Values estimated by a neural network for materials that may not exist:

Crystal  Space group  Case  Method  Result
MgCdF4  P2/m  temperature: 300  ML-r²SCAN+rVV10  mean lattice thermal conductivity with one isotope of each element at 300 K by the Boltzmann equation in r2SCAN 5.3 W/(m K)
LuAsO4  I41/amd  at T = 300 K  ML-r²SCAN  isotopically pure lattice thermal conductivity 10.8 W/(m K)
CaCu2O4  Pbcm  at T = 300 K  ML-r²SCAN+U  isotopically pure lattice thermal conductivity 12.4 W/(m K)
RbCuCdS2  Cmme  -  ML-r²SCAN+rVV10  mean lattice thermal conductivity with one isotope of each element at 300 K by the Boltzmann equation in r2SCAN 0.90 W/(m K)
Zn2Si2Sb3As  C2  at T = 300 K  ML-r²SCAN+rVV10  isotopically pure lattice thermal conductivity 17.5 W/(m K)
EuCuScS3  Cmcm  temperature: 300  ML-r²SCAN  mean lattice thermal conductivity with one isotope of each element at 300 K by the Boltzmann equation in r2SCAN 3.19 W/(m K)
Tl2NpW3O12  R-3m  at T = 300 K  ML-r²SCAN  isotopically pure lattice thermal conductivity 1.98 W/(m K)
Cs2UO2I4  C2/m  at T = 300 K  ML-r²SCAN+rVV10  isotopically pure lattice thermal conductivity 0.41 W/(m K)